ML estimates for materials that may not exist (not calculations):

ML-GW (G₀W₀@r2SCAN) predicts that SrUO4 [#88] has an estimated lowest direct energy gap with spin–orbit effects of 4.40 eV.